Learned estimates of DFT results for real and hypothetical materials (not simulated directly):

Q: What does ML-r²SCAN+rVV10 with HSE06 band edges give for Pb(001) on KCl(110)?
A: The Schottky barrier height for electrons is 2.86 eV.